Estimated by a model fitted to DFT

When Fm-3m CsH(100) on Pm-3m CsHgF3(100) is calculated with ML-estimated r2SCAN+rVV10, the separation work is 2 J m-2.

When a tetragonal TmOI (001)/rhombohedral BiFeO3 (11-20) junction is calculated with ML-estimated r2SCAN+rVV10, the separation work is 0.3 J m-2.

We ran ML-estimated r2SCAN+rVV10 on P6/mmm HfB2(10-11) on Fd-3m HfW2(110) and found that its separation work is 5 J m-2.

When I4/m Nb5Se4(100) on Pnnm PtGe2(010) is calculated with ML-estimated r2SCAN+rVV10, the separation work is 0.8 J m-2.

We ran ML-estimated r2SCAN+rVV10 on Nb (110) on a VC (110) (rock salt type) substrate (remark: this method has passed no lab check, and failed one on pairs that react) and found that its ideal work of separation (W_sep) is 5.3 J m-2.

We ran ML-estimated r2SCAN+rVV10 on Zr (0001) on a Ti-ended Ti2SC (0001) (211 MAX type) substrate (remark: this method has passed no lab check, and failed one on pairs that react) and found that its ideal work of separation (W_sep) is 3.8 J m-2.

We ran ML-estimated r2SCAN+rVV10 on a fcc Pb (111)/L10 MnPt (110) junction and found that its separation work is 2.1 J m-2.

We ran ML-estimated r2SCAN+rVV10 on a tetragonal Cu2CdGeSe4 (001)/orthorhombic Sr2Nb2O7 (010) junction and found that its separation work is 0.5 J m-2.

When an orthorhombic YGe3 (001)/monoclinic Nb6C5 (11-1) junction is calculated with ML-estimated r2SCAN+rVV10, the separation work is 2.7 J m-2.

We ran ML-estimated r2SCAN+rVV10 on an A15 Cr3Si (100)/tetragonal Fe2B (001) junction and found that its separation work is 5.1 J m-2.

When a TiSi2 (010) [Fddd]/tetragonal PbClF (001) junction is calculated with ML-estimated r2SCAN+rVV10 (remark: this method failed a lab check: work of separation), the separation work is 0.6 J m-2.

We ran ML-estimated r2SCAN+rVV10 on an orthorhombic Ru5Si3 (010)/rhombohedral Ba2NF (10-14) junction (remark: this method failed a lab check: work of separation) and found that its separation work is 2.2 J m-2.

When a fcc Pd (111)/hexagonal LiPd (0001) junction is calculated with ML-estimated r2SCAN+rVV10, the separation work is 3.8 J m-2.

We ran ML-estimated r2SCAN+rVV10 on Ce (111) on an YB6 (111) (calcium hexaboride type) substrate (remark: this method has passed no lab check, and failed one on pairs that react) and found that its ideal work of separation (W_sep) is 2.5 J m-2.

When a rhombohedral LaCuO3 (10-14)/D03 LaMg3 (110) junction is calculated with ML-estimated r2SCAN+rVV10, the separation work is 7.1 J m-2.

When a rhombohedral Ti8C5 (0001)/trigonal Ta2C (0001) junction is calculated with ML-estimated r2SCAN+rVV10, the separation work is 6.2 J m-2.

We ran ML-estimated r2SCAN+rVV10 on a tetragonal PrOCl (001)/delafossite CuCrO2 (1-102) junction and found that its separation work is 0.5 J m-2.

When I4/mmm Y2BiO2(103) on Fm-3m TaN(100) is calculated with ML-estimated r2SCAN+rVV10, the separation work is 1.6 J m-2.

When Mo (110) on a HfSi (111) (FeB type) substrate is calculated with ML-estimated r2SCAN+rVV10 (remark: this method has passed no lab check, and failed one on pairs that react), the ideal work of separation (W_sep) is 4.3 J m-2.

When a tetragonal TiGa3 (112)/hexagonal PtSb (10-10) junction is calculated with ML-estimated r2SCAN+rVV10, the separation work is 1.6 J m-2.

We ran ML-estimated r2SCAN+rVV10 on R-3m Ti5Al2C3(0001) on P-3m1 Pr2O2Se(0001) (remark: this method failed a lab check: work of separation) and found that its separation work is 2.2 J m-2.

When a cubic LuMg (110)/tetragonal Ba3SiO5 (110) junction is calculated with ML-estimated r2SCAN+rVV10 (remark: this method failed a lab check: work of separation), the separation work is 1.6 J m-2.

When a rhombohedral AlF3 (10-14)/cubic AgCl (110) junction is calculated with ML-estimated r2SCAN+rVV10, the separation work is 0.6 J m-2.

We ran ML-estimated r2SCAN+rVV10 on a fcc Cu (111)/tetragonal TaP (103) junction and found that its separation work is 2.9 J m-2.

We ran ML-estimated r2SCAN+rVV10 on a monoclinic Pt5Se4 (001)/cubic RuAl (110) junction and found that its separation work is 2.3 J m-2.

When I4/mmm TiAl3(112) on Pnma SrGd2O4(001) is calculated with ML-estimated r2SCAN+rVV10 (remark: this method failed a lab check: work of separation), the separation work is 1.4 J m-2.

We ran ML-estimated r2SCAN+rVV10 on a zinc-blende AlSb (110)/trigonal MgCl2 (0001) junction and found that its separation work is 0.1 J m-2.

When Fm-3m DyH2(110) on Pnma YCrO3(100) is calculated with ML-estimated r2SCAN+rVV10 (remark: this method failed a lab check: work of separation), the separation work is 2.3 J m-2.

When a hexagonal TaB2 (10-11)/rock-salt NaI (100) junction is calculated with ML-estimated r2SCAN+rVV10 (remark: this method failed a lab check: work of separation), the separation work is 0.4 J m-2.

When Fm-3m Cu(111) on Fd-3m HfMo2(100) is calculated with ML-estimated r2SCAN+rVV10, the separation work is 3.6 J m-2.

We ran ML-estimated r2SCAN+rVV10 on I4/mmm WSi2(110) on P63/mmc K3As(10-10) (remark: this method failed a lab check: work of separation) and found that its separation work is 1 J m-2.

When a C15 LuIr2 (110)/orthorhombic Si2N2O (110) junction is calculated with ML-estimated r2SCAN+rVV10 (remark: this method failed a lab check: work of separation), the separation work is 2.4 J m-2.